These calculated values have been blurred a little, so none is exact.

We report the approximate r2SCAN meta-GGA segregation energy per defect for a Σ13(134) GB in Ir with C_i (site 3) + F_Ir (roomy site) + O_Ir (tight site) as -1.83 eV.
With exchange and correlation described by approximate r2SCAN (VASP, on a learned potential's structure, cutoff ev: 450, mesh ang: 32, semicore: True), the segregation energy per defect for a (10-14) grain boundary in Ru with S in hole 1 is about -2.69 eV.
The segregation energy per defect obtained with approximate r2SCAN (Ansatz, on a learned potential's structure, mesh ang: 24) for a Σ13(134) grain boundary in Ir with C in hole 3 and O for its roomy atom and N for its tight atom is about -1.1 eV.
System: a (10-14) grain boundary in Ru, second form, with S in hole 3; functional: approximate r2SCAN meta-GGA; segregation energy per defect: about -3.11 eV.
Within approximate r2SCAN meta-GGA, the segregation energy per defect for a Σ17(530) W GB (variant 2) with B_i in void 1 plus C_i in void 2 comes to about -3.51 eV.
Here the segregation energy per defect for a Ru (10$\bar{1}$4) grain boundary with C at interstitial sites 1 and 3 and O at interstitial site 2 is given by approximate r2SCAN meta-GGA as -1.74 eV.
The predicted segregation energy per defect for a (10$\bar{1}$5) ruthenium grain boundary (form 2) containing an interstitial oxygen impurity at position 2, using approximate r2SCAN meta-GGA, is -2.50 eV.
Approximate r2SCAN meta-GGA predicts the segregation energy per defect for a Σ3(111) GB in Mo with S segregated to the large-volume substitutional site to be -3.07 eV.
